Machine-learning estimates, not calculations

V_{O}-mediated Cl_{O} diffusion in yttrium oxide (Y2O3) (Ia-3, No. 206) (bixbyite, 3+ charge state) was studied in ML-r2SCAN, where its migration barrier equals 1.81 eV.
V_{B}-mediated Be_{B} diffusion in BN (F-43m, No. 216) (zinc-blende, 4- charge state) was studied in ML-estimated r2SCAN, where its migration barrier equals 3 eV.
Within ML-r2SCAN, Ni diffusing interstitially in zirconium oxide (ZrO2) (P42/nmc, No. 137) (tetragonal, 3+ charge state) is found to have a migration barrier of 2.4 eV.
V_{C}-mediated Bi_{C} diffusion in SiC (F-43m, No. 216) (3C, 2- charge state) was studied in ML-estimated r2SCAN, where its migration barrier equals 4.61 eV.
N diffusing interstitially in lithium tantalum oxide (LiTaO3) (R3c, No. 161) (rhombohedral, 1- charge state) was studied in ML-r2SCAN, where its migration barrier equals 0.94 eV.
Ga diffusing interstitially in Si (1- charge state) was studied in estimated r2SCAN, where its migration barrier equals 0.91 eV.
Within ML-predicted r2SCAN, Pd diffusing interstitially in gallium phosphide (GaP) (1+ charge state) is found to have a migration barrier of 0.37 eV.
Within ML-estimated HSE06, v_{N}-mediated As_{N} diffusion in Si2N2O (Cmc21, No. 36) (orthorhombic, 1- charge state) is found to have a migration barrier of 4.67 eV.
Within surrogate r2SCAN, Co diffusing interstitially in magnesium oxide (MgO) (2+ charge state) is found to have a migration barrier of 0.56 eV.
Within estimated HSE06, Cd diffusing interstitially in tungsten sulfide (WS2) (P63/mmc, No. 194) (bulk 2H, 2+ charge state) is found to have a migration barrier of 0.81 eV.
Cr diffusing interstitially in C (Fd-3m, No. 227) (diamond-cubic, neutral charge state) was studied in estimated HSE06, where its migration barrier equals 2.79 eV.
Al diffusing interstitially in indium phosphide (InP) (3+ charge state) was studied in ML-predicted HSE06, where its migration barrier equals 1.47 eV.